Neural-network predictions for known or invented materials (not calculations):

At the ML-r2SCAN level, Zr6Ti2Ge10IrPd [C2/m, monoclinic] shows a reflection dip wavelength λ_dip of 488 nm.

According to ML-r2SCAN, Ho3Pd4Cr4 [Immm] has a reflection dip wavelength λ_dip of 462 nm.

According to ML-r2SCAN, BaZnMnPt [C2/m] has a reflection dip wavelength λ_dip of 450 nm.

According to ML-r2SCAN, Sc4PtZn3 [R-3m, rhombohedral] has a reflection dip wavelength λ_dip of 430 nm.

According to ML-r2SCAN, Tm3CuRu10Pt3Rh3 [I4mm, tetragonal] has a reflection dip wavelength λ_dip of 488 nm.

According to ML-r2SCAN, NbGe6Zn [P4/mmm, tetragonal] has a reflection dip wavelength λ_dip of 483 nm.

At the ML-r2SCAN level, WIr2Al [Ama2, orthorhombic] shows a reflection dip wavelength λ_dip of 600 nm.

According to ML-r2SCAN, CaScTi17 [R3m] has a reflection dip wavelength λ_dip of 508 nm.

At the ML-r2SCAN level, BaMg2Au4 [I4/mmm, tetragonal] shows a reflection dip wavelength λ_dip of 660 nm.

At the ML-r2SCAN level, Mg4Pd2PtSn [R-3m, rhombohedral] shows a reflection dip wavelength λ_dip of 531 nm.

At the ML-r2SCAN level, MnFe6Ge2 [Pmma] shows a reflection dip wavelength λ_dip of 467 nm.

According to ML-r2SCAN, CaAu4Ga2Al [R-3m, rhombohedral] has a reflection dip wavelength λ_dip of 523 nm.

According to ML-r2SCAN, Sc5In4CoCu2Cl [Amm2, orthorhombic] has a reflection dip wavelength λ_dip of 474 nm.

At the ML-r2SCAN level, Mn2WIr [Fm-3m, cubic] shows a reflection dip wavelength λ_dip of 498 nm.

According to ML-r2SCAN, Ta5VMn4 [P4/mmm] has a reflection dip wavelength λ_dip of 526 nm.

At the ML-r2SCAN+rVV10 level, La3SrCu4 [P3m1, trigonal] shows a reflection dip wavelength λ_dip of 421 nm.

According to ML-r2SCAN, Ba2AgGa4Ge3 [P-4m2] has a reflection dip wavelength λ_dip of 530 nm.

At the ML-r2SCAN level, Sc4Ir2Au [R-3m] shows a reflection dip wavelength λ_dip of 409 nm.

At the ML-r2SCAN level, CaYMg2Ni [P4/mmm, tetragonal] shows a reflection dip wavelength λ_dip of 542 nm.

At the ML-r2SCAN level, Ta2Nb8Rh [C2/m] shows a reflection dip wavelength λ_dip of 419 nm.

According to ML-r2SCAN, Sr2PtZnSn2 [Pmc2_1, orthorhombic] has a reflection dip wavelength λ_dip of 631 nm.

According to ML-r2SCAN, NbCoIrY [F-43m, cubic] has a reflection dip wavelength λ_dip of 564 nm.

According to ML-r2SCAN, La2Pt2In [Immm, orthorhombic] has a reflection dip wavelength λ_dip of 442 nm.

According to ML-r2SCAN, Rh2MoSi [P4/mmm, tetragonal] has a reflection dip wavelength λ_dip of 543 nm.